SrSn₀.₂₅Ti₀.₇₅O₃/KNbO₃ heterostructure, (001) orientation, at the in-plane lattice constant of Ba₀.₅Sr₀.₅TiO₃ / an ML model of a dielectric-dependent hybrid+SOC (remark: this method failed a lab check) / barrier height for holes going from SrSn₀.₂₅Ti₀.₇₅O₃ to KNbO₃ -0.06 eV